Learned estimates of DFT results for known or invented materials:

Al9Tl4Co3O24 (Pna21) by ML-r²SCAN+rVV10 => G 85 GPa
amorphous (GeO2)0.693(Al2O3)0.307 by ML-r²SCAN (remark: a learned potential made the glass) => static relative permittivity 8.0